Properties predicted by machine learning for materials that may not exist:

When Sc₅Mg₂Co₂Cu (P4/mbm, no. 127) is calculated with ML-DFT (r2SCAN), the imaginary part of the dielectric function at 633 nm is 17.4.
When MnSi (P213) is calculated with ML-DFT (r2SCAN), the square root of the mean-square Fermi velocity is 2.68 ×10⁵ m/s.
When Yb₃Ni₂Zn₂As₄ (P3̄m1, no. 164) is calculated with ML-DFT (r2SCAN), the shear sound velocity is 2.28 km/s.
We ran ML-DFT (r2SCAN) on Ta₁₀Fe₃MoAs₉ (P6₃/mmc, no. 194) and found that its ε_2^inter(0.75 eV) is 52.
When Sr₃Rh₂Zn₉ (Immm, no. 71) is calculated with ML-DFT (r2SCAN), the abs. cross section per particle volume (small sphere in water, 400–700 nm) is 23.9 μm²/μm³.
When Cu₂PdGa (P6̄m2, no. 187) is calculated with ML-DFT (r2SCAN), the perceptual lightness L* is 82.2.
When O3-type potassium chromite is calculated with ML-r2SCAN+U shifted to the HSE06 gap, the refractive index at 589 nm (E ⊥ c) is 2.03.
When Mn₆Co₉Si₃Ag₂ (P1, no. 1) is calculated with ML-DFT (r2SCAN), the maximum local moment m_max is 3.49 Bohr magnetons.
We ran ML-DFT (r2SCAN) on NbIrNi (P4/nmm, no. 129) and found that its ε_2^inter(2 eV) is 29.4.
We ran ML-DFT (r2SCAN) on BeY₂F₈ (Fmm2, no. 42) and found that its bandgap pressure coefficient α_P is 42 meV/GPa.
When HgGaPSe (R3m, no. 160) is calculated with ML-hybrid DFT (HSE06), the estimated band gap including spin-orbit coupling is 0.81 eV.
We ran ML-r2SCAN+rVV10 on TlInUCl6 (P-31c) and found that its VB1–VB2 splitting in the spin channel of the VBM is 0.016 eV.